Estimates for ideal, clean interfaces

Calculations on the Rh2P(111) [Fm-3m]/AlP(110) [F-43m] interface with surrogate r2SCAN+rVV10 (remark: this method failed a lab check: work of separation) yield a work of separation of 1.6 J/m^2.
Calculations on the Nb(110) [Im-3m]/LuTaO4(010) [P2/c] interface with surrogate r2SCAN+rVV10 (remark: this method failed a lab check: work of separation) yield a work of separation of 1.6 J/m^2.
With surrogate r2SCAN+rVV10, we obtain for Ti(0001) on YB-ended YB2(11−21) (aluminium diboride structure) (remark: this method has passed no lab check, and failed one on pairs that react) a work of separation of 4 J/m^2.
Calculations on R-3m RbSmSe2(0001) on R-3 NiTiO3(0001) with surrogate r2SCAN+rVV10 yield a work of separation of 0.7 J/m^2.
With surrogate r2SCAN+rVV10, we obtain for fluorite-type ThO2(111) with a TiAl(101) overlayer (remark: this method failed a lab check: a work of adhesion's change between two substrates) a work of separation of 1.2 J/m^2.
With surrogate r2SCAN+rVV10, we obtain for the LiPd(10-11) [P-6m2]/GaSe(0001) [P-6m2] interface (remark: this method failed a lab check: work of separation) a work of separation of 0.9 J/m^2.
Calculations on the VIr3(110) [Pm-3m]/ZrRh3(100) [Pm-3m] interface with surrogate r2SCAN+rVV10 yield a work of separation of 5.5 J/m^2.
Calculations on the Nb3Sn(111) [Pm-3n]/BiI3(0001) [R-3] interface with surrogate r2SCAN+rVV10 (remark: this method failed a lab check: work of separation) yield a work of separation of 1.3 J/m^2.
With surrogate r2SCAN+rVV10, we obtain for the CaZn2P2(0001) [P-3m1]/HfS3(001) [P21/m] interface a work of separation of 0.4 J/m^2.
Calculations on Fm-3m Ir(111) on F-43m VFeSb(110) with surrogate r2SCAN+rVV10 (remark: this method failed a lab check: work of separation) yield a work of separation of 4.5 J/m^2.
Calculations on anti-rutile-type Ti2N(101) with an AgMg(110) overlayer with surrogate r2SCAN+rVV10 (remark: this method has passed no lab check, and failed one on pairs that react) yield a work of separation of 2.2 J/m^2.
With surrogate r2SCAN+rVV10, we obtain for I4/mmm TiH2(101) on P4/nmm BiOBr(001) (remark: this method failed a lab check: work of separation) a work of separation of 0.4 J/m^2.
Calculations on the Cu(100) [Fm-3m]/MnPS3(001) [C2/m] interface with surrogate r2SCAN+rVV10 (remark: this method failed a lab check: work of separation) yield a work of separation of 0.8 J/m^2.
Calculations on I4/mmm K2HgO2(001) on Pnma YCuS2(100) with surrogate r2SCAN+rVV10 yield a work of separation of 0.3 J/m^2.
Calculations on the ZrTe3(001) [P21/m]/CoGe(110) [C2/m] interface with surrogate r2SCAN+rVV10 yield a work of separation of 1.1 J/m^2.
With surrogate r2SCAN+rVV10, we obtain for the NaI(110) [Fm-3m]/CuInTe2(110) [I-42d] interface a work of separation of 0.5 J/m^2.
Calculations on the LaCu2(0001) [P6/mmm]/CeO2(111) [Fm-3m] interface with surrogate r2SCAN+rVV10 (remark: this method failed a lab check: work of separation) yield a work of separation of 2 J/m^2.
With surrogate r2SCAN+rVV10, we obtain for the CrB(111) [Cmcm]/PaIr3(100) [Pm-3m] interface a work of separation of 4.8 J/m^2.
With surrogate r2SCAN+rVV10, we obtain for the BaPd(010) [Cmcm]/AuZn(110) [Pm-3m] interface a work of separation of 1.5 J/m^2.
Calculations on rutile-type MgF2(101) with a Ce(001) overlayer with surrogate r2SCAN+rVV10 (remark: this method failed a lab check: a work of adhesion's change between two substrates) yield a work of separation of 0.8 J/m^2.
With surrogate r2SCAN+rVV10, we obtain for the VTc(110) [Pm-3m]/YPt2(110) [Fd-3m] interface a work of separation of 4.3 J/m^2.
With surrogate r2SCAN+rVV10, we obtain for the TiTe2(0001) [P-3m1]/TiSi(110) [Pnma] interface a work of separation of 0.7 J/m^2.
Calculations on the TbAs(100) [Fm-3m]/ZnAl2Te4(100) [I-4] interface with surrogate r2SCAN+rVV10 (remark: this method failed a lab check: work of separation) yield a work of separation of 0.3 J/m^2.
With surrogate r2SCAN+rVV10, we obtain for the CaO2(001) [I4/mmm]/Lu2Si2O7(010) [C2/m] interface a work of separation of 1 J/m^2.